- sodium magnesium aluminum sulfide (Na₃Mg₃Al₂S₈) (space group Cc): ML-r²SCAN+rVV10 shear modulus 13.8 GPa
- La2SiBC (space group P21/m): ML-r2SCAN shear modulus 39.6 GPa
- rubidium barium niobium oxide (RbBaNbO₄) (space group Pnma): ML-r2SCAN shear modulus 19.1 GPa
- ScHfIr2BiSb (space group Pnma): ML-r2SCAN shear modulus 55 GPa
- CsBaPSe₄ (space group P2₁/m): ML-r²SCAN+rVV10 shear modulus 8.5 GPa
- Be₈Fe₄HO₁₃ (space group Fm3̄m): ML-r2SCAN shear modulus 110 GPa
- Sr16Ti9Tc7O48 (space group R-3): ML-r²SCAN+U shear modulus 104 GPa
- Sc₂Al₁₂Fe₄PdRh₂ (space group P4̄3m): ML-r2SCAN shear modulus 79 GPa